Machine-learning estimates.

With ML-r2SCAN, we obtain for Bi solute in W at 750 K a ΔG$_{seg}$ at grain boundaries of -2.32 eV.

Calculations on Ru solute in Al at 900 K with ML-r2SCAN yield a ΔG$_{seg}$ at grain boundaries of -0.47 eV.

Calculations on Se in Ni at 450 K with ML-r2SCAN yield a ΔG$_{seg}$ at grain boundaries of -0.94 eV.

With ML-r2SCAN, we obtain for Mg solute in Co at 800 K a ΔG$_{seg}$ at grain boundaries of -0.51 eV.

With ML-r2SCAN, we obtain for W solute in Ta at 750 K a ΔG$_{seg}$ at grain boundaries of -0.12 eV.

With ML-r2SCAN, we obtain for S solute in Ti at 450 K a ΔG$_{seg}$ at grain boundaries of -0.51 eV.

Calculations on Ge-doped hcp-Co at 750 K with ML-r2SCAN yield a ΔG$_{seg}$ at grain boundaries of -0.28 eV.

With ML-r2SCAN, we obtain for Tl solute in Cu at 500 K a ΔG$_{seg}$ at grain boundaries of -0.75 eV.

Calculations on Sn solute in Cu at 450 K with ML-r2SCAN yield a ΔG$_{seg}$ at grain boundaries of -0.63 eV.

With ML-r2SCAN, we obtain for Al solute in Ru at 550 K a ΔG$_{seg}$ at grain boundaries of -0.37 eV.

Calculations on Mg solute in Cu at 600 K with ML-r2SCAN yield a ΔG$_{seg}$ at grain boundaries of -0.46 eV.

Calculations on Pb in Ir at 550 K with ML-r2SCAN yield a ΔG$_{seg}$ at grain boundaries of -1.32 eV.